Estimates, from a fitted model

# ML-estimated band gap E_g [electronvolts]; ML-estimated melting point T_m [K]; ML-estimated enthalpy of formation [eV per atom]; ML-estimated volume per atom V₀ [Å³ per atom]; ML-estimated highest phonon frequency [meV]
Na$_{3}$Mg$_{0.97}$Ca$_{0.03}$B$_{5}$O$_{10}$ | 4.46 1100 -2.63 10.9 180
PbCsBrCl$_{2}$ | 2.70 800 -1.58 36 19
NaZn<sub>2</sub>BBr<sub>2</sub>O<sub>3</sub> | 5.88 1000 -1.94 21 160
HgS$_{2}$Sr | 2.17 1200 -1.32 26 38
SrGeSe$_{3}$ | 2.04 1100 -1.14 28 38
Sb$_{0.3}$Ag$_{0.7}$In$_{5}$S$_{8}$ | 1.84 1200 -0.66 23 45
tetragonal Ag$_{2}$SnBeSe$_{4}$ (space group I$\bar{4}$) | 1.62 1100 -0.42 24 60
W$_{3}$VCs$_{3}$O$_{13}$ | 2.69 1200 -2.35 17.1 130